Properties predicted by machine learning for real and hypothetical materials (not calculations)

Calculations on bilayer Sb3S4 with ML-r2SCAN+rVV10 (remark: this method failed a lab check) yield a work of separation W_sep of 0.333 J/m^2. With ML-DFT (r2SCAN), we obtain for Zn4GaAl (space group P-3m1, no. 164) a bulk modulus B0 of 78 GPa.